compound	method	remark	result
4H-SiC/a-Ti₀.₉Hf₀.₁O₁.₂₂N₀.₅₂ interface	ML-r2SCAN with hybrid band edges	a learned potential made the glass; this method failed a lab check	ΔE_c (Ti₀.₉Hf₀.₁O₁.₂₂N₀.₅₂ relative to 4H-SiC) -0.8 eV
melt-quenched amorphous Mg₃₁Zr₂₈Ta₂₅Al₁₆	ML-DFT-r2SCAN	a learned potential made the glass	gravimetric density 6.7 g cm⁻³